Estimates, from a fitted model

Columns: ML-estimated band gap [eV]; ML-estimated enthalpy of formation from the elements [eV atom⁻¹]; ML-estimated shear modulus μ [GPa]; ML-estimated thermal conductivity k [W/(m K)]; ML-estimated melting temperature T_m [K]
NdSbSe$_2$O 0.9 -1.7 27.6 1.47 1300
P(OGa)2 2.1 -1.6 42.1 6.0 1400
BeMn2O4 2.0 -2.3 73 5.00 1800